Estimated by a model fitted to DFT

Q: What does surrogate HSE06 give for Fe migration by the interstitial mechanism in Al2O3 (R-3c) (corundum, charge 0)?
A: The hopping barrier for long-range diffusion is 2.13 eV.

Q: What does ML-estimated r2SCAN give for Pd on interstitial sites, q = 0 in ZnS (zinc-blende)?
A: The migration enthalpy is 0.56 eV.

Task: estimate the ML-r2SCAN result for As_O bound to a nearest-neighbour O vacancy in charge state +1 in La2O3 (hexagonal).
Answer: migration barrier 1.97 eV

Q: What does ML-estimated r2SCAN give for the interstitial Br atom in the -1 charge state in Si (diamond-cubic)?
A: The hopping barrier for long-range diffusion is 1.14 eV.